# A fitted model's guesses

Within ML-r2SCAN+rVV10, C15H8Br2N2 (space group No. 2) is found to have a shear modulus of 5.1 GPa.
Within ML-r2SCAN+rVV10, tetragonal TeO2 (110) with an AlB2-type YSi2 (10-11) overlayer (remark: this method failed a lab check) is found to have a work of separation of 1.35 J/m².
Within ML-HSE06, CoHO2 (space group No. 62) is found to have an electronic permittivity of 4.81.
Ta2B in contact with 4H-SiC (000-1) was studied in ML-r2SCAN with HSE06 band edges (remark: this method failed a lab check), where its electron barrier equals 1.28 eV.
The Ga_Dy defect in Dy2S4Zn (space group No. 62) was studied in ML-DD-RSH-CAM (remark: further charges may be stable; 4f levels left out), where its transition level above valence band (0/-1) equals 3.15 eV.
KPbRbZn(100) (space group No. 62) was studied in ML-r²SCAN, where its ionization potential equals 1.84 eV.
B2BaMnO6 (space group No. 7) was studied in ML-r2SCAN+rVV10, where its mean electron mass equals 5.5 electron masses.
CaMn3O6 (space group P21/c) was studied in ML-HSE06, where its predicted band gap equals 2.61 eV.
An isolated Co solute atom in C (space group No. 194) was studied in ML-r2SCAN+rVV10, where its heat of solution from its element equals 5.32 eV.
Within ML-r²SCAN, O7Pt2Tl2 (space group No. 227) (remark: without LO-TO splitting) is found to have a top optical phonon of 694 cm⁻¹.
Within ML-HSE06, Ge17O48Tl2Zn11 (space group No. 1) is found to have an energy of formation of -1.57 eV per atom.
rhombohedral KHoS2 (10-14) with a pyroxene-type BiGaO3 (001) overlayer was studied in ML-r2SCAN+rVV10 (remark: this method failed a lab check), where its work of separation equals 0.82 J/m².
AgPdZn4 (space group No. 65) was studied in ML-r²SCAN, where its plasma frequency equals 7.84 eV.
Within ML-HSE06, C2H4LiN5O6(110) (space group No. 15) (from the bulk band edges) is found to have an ionization potential of 7.98 eV.
Within ML-r²SCAN, AlSc3Y (space group No. 221) is found to have a shear modulus of 39.4 GPa.
Al11AsLaRhTb(201) (space group No. 62) was studied in ML-r²SCAN, where its work function equals 4.04 eV.
Within ML-HSE06, GaOPZn (space group No. 166) is found to have an electronic permittivity of 6.66.
Within ML-r²SCAN, Ag5Au9Ba2Pd4V3 (space group No. 136) is found to have a predicted band gap of 0.00 eV.
The neutral V_Ca defect in Ca2Cu2Mn13O21 (space group No. 2) (Ca-rich conditions) was studied in ML-r2SCAN+U, where its defect formation energy equals 6.12 eV.
CdInS4Y (space group No. 74) was studied in ML-r²SCAN, where its energy of formation equals -1.36 eV per atom.
La2MnS6Sc (space group No. 14) was studied in ML-r²SCAN, where its electronic permittivity by r2SCAN equals 9.5.
Within ML-r²SCAN, Gd5Si3 in contact with CdSe (0001) is found to have an interface energy of -1.66 J/m².
Within ML-r2SCAN+rVV10, amorphous P17.2Y15.9O66.9 (remark: a learned potential made the glass) is found to have a formation energy of -3.18 eV/atom.
Within ML-HSE06, BrGe2O8Y3(010) (space group No. 62) (from the bulk band edges) is found to have an ionization potential of 8.02 eV.
Within ML-HSE06 on a learned potential's paths, diffusion of interstitial Ag in Ag3Ga3Se2Te4 (space group No. 122) (ion charge: 1, path: the easiest) is found to have a migration barrier of 0.14 eV.
AgMg(110) on SrF2(110) (fluorite structure) was studied in ML-r2SCAN+rVV10 (remark: this method failed a lab check), where its work of separation equals 0.63 J/m².
Within ML-r2SCAN+rVV10, Yb12Y3Sb4Te2As8 (space group C2/m) is found to have a plasma frequency of 1.16 eV.
Within ML-r²SCAN, BaMnN3Ti (space group No. 11) is found to have a hole mass of 1.88 m_e.
β-Al0.25Ga1.75O3/β-Ga2O3 on β-Al0.25In0.25Ga1.5O3(−201) was studied in an ML model of a dielectric-dependent hybrid with spin–orbit coupling (remark: this method failed a lab check), where its hole barrier from the first layer into the second equals -0.01 eV.
Within ML-r²SCAN, a-SiO2/(B,Mg)Ox/a-HfO2 (interlayer with B:Mg = 50:50 and 10.9×10¹⁴ cations cm⁻²) (remark: a learned potential made the glass; this method failed a lab check; the HfO2 is largely crystalline) is found to have a threshold shift of -0.281 V.
F2HMgV (space group No. 15) was studied in ML-r²SCAN, where its electronic permittivity by r2SCAN equals 3.56.
In3La2Si3(112) (space group No. 63) was studied in ML-RPBE, where its adsorption energy of O by RPBE equals -1.22 eV.